{"compound": "P0.5Ge0.5O1.64N0.41/GaN stack", "method": "ML-r2SCAN with hybrid band edges", "remark": "a learned potential made the glass; this method failed a lab check", "electron barrier [eV]": 2.49}
{"compound": "Ti0.6Nb0.4O2.2/ML MoTe2 stack", "method": "ML-r2SCAN with hybrid band edges", "remark": "a learned potential made the glass; this method failed a lab check", "electron barrier [eV]": -0.18}
{"compound": "Y0.6B0.4O1.29N0.14/InGaAs2 stack", "method": "ML-r2SCAN with hybrid band edges, after melting in r2SCAN", "remark": "this method failed a lab check", "electron barrier [eV]": 3.15}
{"compound": "P2Hf2O9/4H-SiC stack", "method": "ML-r2SCAN with hybrid band edges", "remark": "a learned potential made the glass; this method failed a lab check", "electron barrier [eV]": 2.56}
{"compound": "Si0.8Ti0.2O2/SiGe stack", "method": "ML-r2SCAN with hybrid band edges", "remark": "a learned potential made the glass; this method failed a lab check", "electron barrier [eV]": 2.11}
{"compound": "amorphous Hf0.9P0.1O2.05 on InAlAs2", "method": "ML-r2SCAN with hybrid band edges", "remark": "a learned potential made the glass; this method failed a lab check", "electron barrier [eV]": 2.00}
{"compound": "amorphous Zr0.8Si0.2O2 on InGaAs2", "method": "ML-r2SCAN with hybrid band edges", "remark": "a learned potential made the glass; this method failed a lab check", "electron barrier [eV]": 2.66}
{"compound": "TaO2.14P0.24/ML MoS2 stack", "method": "ML-r2SCAN with hybrid band edges", "remark": "a learned potential made the glass; this method failed a lab check", "electron barrier [eV]": 1.16}
{"compound": "Be0.7Sr0.3O/InP stack", "method": "ML-r2SCAN with hybrid band edges", "remark": "a learned potential made the glass; this method failed a lab check", "electron barrier [eV]": 2.92}
{"compound": "Y0.6Pr0.4Te1.5/GaN stack", "method": "ML-r2SCAN with hybrid band edges", "remark": "a learned potential made the glass; this method failed a lab check; 4f levels left out", "electron barrier [eV]": 0.93}
{"compound": "amorphous Tb0.7Hf0.3O1N0.43 on GaN", "method": "ML-r2SCAN with hybrid band edges", "remark": "a learned potential made the glass; this method failed a lab check; 4f levels left out", "electron barrier [eV]": 1.07}
{"compound": "Pr0.8Sr0.2O1.4/GaN stack", "method": "ML-r2SCAN with hybrid band edges", "remark": "a learned potential made the glass; this method failed a lab check; 4f levels left out", "electron barrier [eV]": 1.38}
{"compound": "Y0.9Ta0.1O1.6/ML WS2 stack", "method": "ML-r2SCAN with hybrid band edges", "remark": "a learned potential made the glass; this method failed a lab check", "electron barrier [eV]": 3.06}
{"compound": "amorphous Er0.7Al0.3O0.91N0.39 on GaN", "method": "ML-r2SCAN with hybrid band edges", "remark": "a learned potential made the glass; this method failed a lab check; 4f levels left out", "electron barrier [eV]": 1.18}
{"compound": "amorphous Ga0.6Si0.4O1.03N0.44 on GaN", "method": "ML-r2SCAN with hybrid band edges", "remark": "a learned potential made the glass; this method failed a lab check", "electron barrier [eV]": 1.39}
{"compound": "Lu0.5Zr0.5O1.5N0.17/GaN stack", "method": "ML-r2SCAN with hybrid band edges", "remark": "a learned potential made the glass; this method failed a lab check", "electron barrier [eV]": 1.30}
{"compound": "Sn0.7La0.3O1.85/ML WSe2 stack", "method": "ML-r2SCAN with hybrid band edges", "remark": "a learned potential made the glass; this method failed a lab check", "electron barrier [eV]": -0.64}
{"compound": "amorphous Al1O0.91N0.39 on InGaAs2", "method": "ML-r2SCAN with hybrid band edges", "remark": "a learned potential made the glass; this method failed a lab check", "electron barrier [eV]": 2.58}
{"compound": "Y0.5Sc0.5O0.91N0.39/GaN stack", "method": "ML-r2SCAN with hybrid band edges", "remark": "a learned potential made the glass; this method failed a lab check", "electron barrier [eV]": 1.02}
{"compound": "Al0.8Ta0.2O1.03Lu0.44/ML MoS2 stack", "method": "ML-r2SCAN with hybrid band edges", "remark": "a learned potential made the glass; this method failed a lab check", "electron barrier [eV]": 2.51}
{"compound": "Y0.6P0.4O1.9/GaN stack", "method": "ML-r2SCAN with hybrid band edges", "remark": "a learned potential made the glass; this method failed a lab check", "electron barrier [eV]": 3.05}
{"compound": "Mg0.8Ba0.2O/ML WSe2 stack", "method": "ML-r2SCAN with hybrid band edges", "remark": "a learned potential made the glass; this method failed a lab check", "electron barrier [eV]": 2.77}
{"compound": "Al0.5Ta0.5O1.45N0.36/ML WS2 stack", "method": "ML-r2SCAN with hybrid band edges", "remark": "a learned potential made the glass; this method failed a lab check", "electron barrier [eV]": 0.83}
{"compound": "Be0.8Al0.2O1.1/GaN stack", "method": "ML-r2SCAN with hybrid band edges", "remark": "a learned potential made the glass; this method failed a lab check", "electron barrier [eV]": 2.99}